Machine-learning estimates, not calculations

## Cr (110) (Im$\bar{3}$m) on TiO (001) (C2/m)
estimated r²SCAN+rVV10 results
interfacial work of separation: 2.75 J/m2

## Nb$_2$AlC (0001) (P6$_3$/mmc) on ZnCN$_2$ (110) (I$\bar{4}$2d)
estimated r²SCAN+rVV10 results
remark: this method failed a lab check: work of separation
interfacial work of separation: 1.92 J/m2

## ThP (100) (Fm$\bar{3}$m) on TiSe (10$\bar{1}$0) (P6$_3$/mmc)
estimated r²SCAN+rVV10 results
interfacial work of separation: 0.88 J/m2

## MoTe$_2$ (001) (P2$_1$/m) on V$_2$C (110) (Pbcn)
estimated r²SCAN+rVV10 results
interfacial work of separation: 2.09 J/m2

## Cd (0001) (P6$_3$/mmc) on Ru (10$\bar{1}$0) (P6$_3$/mmc)
estimated r²SCAN+rVV10 results
interfacial work of separation: 2.82 J/m2

## Cu$_2$MgSiSe$_4$ (010) (Pmn2$_1$) on Th$_3$N$_4$ (0001) (R$\bar{3}$m)
estimated r²SCAN+rVV10 results
interfacial work of separation: 1.05 J/m2

## Pd (100) (Fm$\bar{3}$m) on NiSb$_2$ (101) (Pnnm)
estimated r²SCAN+rVV10 results
interfacial work of separation: 3.09 J/m2

## Cu$_2$GeTe$_3$ (010) (Imm2) on LaOS (201) (Cmce)
estimated r²SCAN+rVV10 results
remark: this method failed a lab check: work of separation
interfacial work of separation: 0.49 J/m2

## CuS$_2$ (100) (Pa$\bar{3}$) on CoB (210) (Pnma)
estimated r²SCAN+rVV10 results
interfacial work of separation: 1.54 J/m2

## Hf$_2$Ge (112) (I4/mcm) on TiAl$_3$ (001) (I4/mmm)
estimated r²SCAN+rVV10 results
interfacial work of separation: 3.08 J/m2

## Mn$_2$Au (110) (I4/mmm) on AlF$_3$ (0001) (R$\bar{3}$c)
estimated r²SCAN+rVV10 results
remark: this method failed a lab check: work of separation
interfacial work of separation: 0.74 J/m2

## TiSi (210) (Pnma) on ScNbO$_4$ (110) (P2/c)
estimated r²SCAN+rVV10 results
remark: this method failed a lab check: work of separation
interfacial work of separation: 0.89 J/m2